Surrogate-model predictions

{"formula": "3C-SiC", "sg": "F-43m", "case": "Ge on Si's site next to Mo on C's site", "xc": "estimated HSE06", "remark": "shallow levels aren't counted", "transition level above valence band (+2/+1) [eV]": 1.46}
{"formula": "aluminum(III) oxide", "sg": "C2/m", "case": "P_{i} migration, θ-phase, q=+1", "xc": "estimated r2SCAN", "migration barrier [eV]": 0.7}
{"formula": "diamond cubic elemental silicon", "case": "complex formed by a substitutional Mg impurity and a monovacancy", "xc": "ML-estimated HSE06", "binding energy (positive if they attract) (Mg_Si(-2) + v_Si(0) → Mg_Si–v_Si(-2)) [eV]": 2.14}
{"formula": "rutile SnO2", "sg": "P42/mnm", "case": "Ca on Sn's site next to P on Sn's site", "xc": "surrogate HSE06", "binding energy (positive if they attract) (between neutral defects) [eV]": 3.26}
{"formula": "monoclinic gallium sesquioxide", "case": "complex formed by a Ga-site vacancy and a Ga-site vacancy", "xc": "ML-HSE06", "remark": "shallow levels aren't counted", "transition level above valence band (+2/0) [eV]": 1.26}
{"formula": "monoclinic ZrO2", "sg": "P21/c", "case": "K on Zr's site next to Nb on Zr's site", "xc": "surrogate HSE06", "remark": "shallow levels aren't counted", "transition level above valence band (-2/-3) [eV]": 4.45}
{"formula": "wurtzite GaN", "sg": "P63mc", "case": "interstitial Be next to interstitial Co", "xc": "ML-HSE06", "binding energy (positive if they attract) (Be_i(+2) + Co_i(+2) → Be_i–Co_i(+4)) [eV]": -1.44}
{"formula": "bixbyite diindium trioxide", "sg": "Ia-3", "case": "complex formed by a Zr atom occupying an In lattice site and C at an interstitial site", "xc": "ML-estimated HSE06", "binding energy (positive if they attract) (Zr_In(+1) + C_i(+4) → Zr_In–C_i(+5)) [eV]": -1.38}
{"formula": "3C-gallium monophosphide", "case": "complex formed by a Be atom occupying a Ga lattice site and a Ga-site vacancy", "xc": "ML-estimated HSE06", "remark": "shallow levels aren't counted", "transition level below conduction band (-2/-3) [eV]": 1.16}
{"formula": "m-hafnium(IV) oxide", "case": "complex formed by a Ta atom occupying a Hf lattice site and Cu at an interstitial site", "xc": "ML-predicted HSE06", "remark": "shallow levels aren't counted", "transition level above valence band (0/-1) [eV]": 4.84}
{"formula": "diamond-cubic germanium", "case": "complex formed by a substitutional K impurity and a monovacancy", "xc": "ML-estimated HSE06", "binding energy (positive if they attract) (K_Ge(0) + v_Ge(-1) → K_Ge–v_Ge(-1)) [eV]": 3.71}
{"formula": "germanium(IV) oxide", "sg": "P42/mnm", "case": "Nb_{i} migration, rutile, q=0", "xc": "surrogate r2SCAN", "migration barrier [eV]": 1.14}
{"formula": "zinc monoselenide", "sg": "F-43m", "case": "Ta_{i} migration, zinc-blende, q=+1", "xc": "ML-estimated r2SCAN", "migration barrier [eV]": 1.15}
{"formula": "hafnium(IV) silicate", "sg": "I41/amd", "case": "complex formed by a Nb atom occupying a Hf lattice site and Cu at an interstitial site", "xc": "ML-estimated HSE06", "remark": "shallow levels aren't counted", "transition level above valence band (0/-2) [eV]": 6.08}
{"formula": "alpha-quartz silicon(IV) oxide", "sg": "P3221", "case": "complex formed by a P atom occupying an O lattice site and a Re atom occupying a Si lattice site", "xc": "estimated HSE06", "binding energy (positive if they attract) (P_O(+1) + Re_Si(+2) → P_O–Re_Si(+3)) [eV]": 0.48}
{"formula": "wurtzite AlN", "sg": "P63mc", "case": "Mn on Al's site next to interstitial C", "xc": "ML-HSE06", "binding energy (positive if they attract) (Mn_Al(-1) + C_i(-2) → Mn_Al–C_i(-3)) [eV]": -0.54}
{"formula": "boron nitride", "sg": "F-43m", "case": "Pt_{i} migration, zinc-blende, q=0", "xc": "ML-predicted r2SCAN", "migration barrier [eV]": 1.53}
{"formula": "indium gallium zinc oxide", "sg": "P2/m", "case": "complex formed by a Re atom occupying a Ga lattice site and a Zn antisite on the In site, ordered alloy phase", "xc": "ML-predicted HSE06", "binding energy (positive if they attract) (Re_Ga(+3) + Zn_In(-1) → Re_Ga–Zn_In(+2)) [eV]": 0.98}
{"formula": "zinc-blende aluminium arsenide", "sg": "F-43m", "case": "complex formed by a Cl atom occupying an As lattice site and an O atom occupying an As lattice site", "xc": "surrogate HSE06", "binding energy (positive if they attract) (Cl_As(0) + O_As(-1) → Cl_As–O_As(-1)) [eV]": 0.71}
{"formula": "tungstenite (tungsten(IV) sulfide)", "sg": "P63/mmc", "case": "complex formed by a Ta atom occupying a W lattice site and Fe at an interstitial site", "xc": "ML-estimated HSE06", "remark": "shallow levels aren't counted", "transition level above valence band (+1/0) [eV]": 0.83}
{"formula": "zinc-blende gallium monoarsenide", "sg": "F-43m", "case": "complex formed by an In atom occupying a Ga lattice site and a Si atom occupying an As lattice site", "xc": "ML-estimated HSE06", "binding energy (positive if they attract) (In_Ga(0) + Si_As(-1) → In_Ga–Si_As(-1)) [eV]": -0.04}
{"formula": "tin(II) oxide", "sg": "P4/nmm", "case": "S_{i} migration, tetragonal, q=+2", "xc": "estimated HSE06", "migration barrier [eV]": 1.16}
{"formula": "wurtzite zinc monoxide", "sg": "P63mc", "case": "complex formed by a C atom occupying an O lattice site and an In atom occupying a Zn lattice site", "xc": "estimated HSE06", "binding energy (positive if they attract) (Fermi level at the conduction band's bottom) [eV]": 0.97}
{"formula": "carbon", "sg": "Fd-3m", "case": "complex formed by a substitutional O impurity and Ni at an interstitial site", "xc": "surrogate HSE06", "remark": "shallow levels aren't counted", "transition level above valence band (0/-1) [eV]": 3.43}